# Output of a DFT surrogate for real and hypothetical materials (not simulated directly)

Within ML-DFT-r2SCAN, Au in Cu at 900 K is found to have a free energy of segregation to grain boundaries of -0.32 eV.

nickel containing dissolved rhenium at 650 kelvin was studied in ML-DFT-r2SCAN, where its free energy of segregation to grain boundaries equals -0.16 eV.

Within ML-DFT-r2SCAN, copper containing dissolved calcium at 850 kelvin is found to have a free energy of segregation to grain boundaries of -1.33 eV.

copper containing dissolved rhodium at 550 kelvin was studied in ML-DFT-r2SCAN, where its free energy of segregation to grain boundaries equals -0.13 eV.

Within ML-DFT-r2SCAN, copper containing dissolved oxygen at 500 kelvin is found to have a free energy of segregation to grain boundaries of -0.87 eV.

Within ML-DFT-r2SCAN, ruthenium containing dissolved barium at 900 kelvin is found to have a free energy of segregation to grain boundaries of -1.88 eV.

Mg in Co at 550 K was studied in ML-DFT-r2SCAN, where its free energy of segregation to grain boundaries equals -0.53 eV.

Be in W at 750 K was studied in ML-DFT-r2SCAN, where its free energy of segregation to grain boundaries equals -1.84 eV.

Within ML-DFT-r2SCAN, nickel containing dissolved cadmium at 550 kelvin is found to have a free energy of segregation to grain boundaries of -0.73 eV.

Within ML-DFT-r2SCAN, ruthenium containing dissolved cobalt at 600 kelvin is found to have a free energy of segregation to grain boundaries of -0.33 eV.

Within ML-DFT-r2SCAN, titanium containing dissolved platinum at 600 kelvin is found to have a free energy of segregation to grain boundaries of -0.42 eV.

silver containing dissolved mercury at 800 kelvin was studied in ML-DFT-r2SCAN, where its free energy of segregation to grain boundaries equals -0.13 eV.

Within ML-DFT-r2SCAN, I in Au at 500 K is found to have a free energy of segregation to grain boundaries of -0.73 eV.

Within ML-DFT-r2SCAN, iodine in hexagonal close-packed cobalt at 900 K is found to have a free energy of segregation to grain boundaries of -1.13 eV.

Within ML-DFT-r2SCAN, platinum containing dissolved rhenium at 600 kelvin is found to have a free energy of segregation to grain boundaries of -0.01 eV.

Ba in Rh at 600 K was studied in ML-DFT-r2SCAN, where its free energy of segregation to grain boundaries equals -2.16 eV.

nickel containing dissolved gold at 750 kelvin was studied in ML-DFT-r2SCAN, where its free energy of segregation to grain boundaries equals -0.60 eV.

Within ML-DFT-r2SCAN, titanium containing dissolved lithium at 600 kelvin is found to have a free energy of segregation to grain boundaries of -0.16 eV.

Within ML-DFT-r2SCAN, platinum containing dissolved cadmium at 450 kelvin is found to have a free energy of segregation to grain boundaries of -0.22 eV.

Within ML-DFT-r2SCAN, cobalt containing dissolved manganese at 850 kelvin is found to have a free energy of segregation to grain boundaries of -0.25 eV.

Within ML-DFT-r2SCAN, Sc in Pt at 700 K is found to have a free energy of segregation to grain boundaries of -0.13 eV.

copper containing dissolved tin at 450 kelvin was studied in ML-DFT-r2SCAN, where its free energy of segregation to grain boundaries equals -0.63 eV.

palladium in hexagonal close-packed cobalt at 700 K was studied in ML-DFT-r2SCAN, where its free energy of segregation to grain boundaries equals -0.26 eV.

copper containing dissolved lithium at 650 kelvin was studied in ML-DFT-r2SCAN, where its free energy of segregation to grain boundaries equals -0.24 eV.